Predictions of a model fitted to DFT for materials that may not exist:

CuAsSe (space group P4/nbm, #125), interchange of one Cu atom and one Se atom, charge: 0 / ML-r2SCAN / defect formation energy E_form of a closely spaced antisite pair: 1.85 eV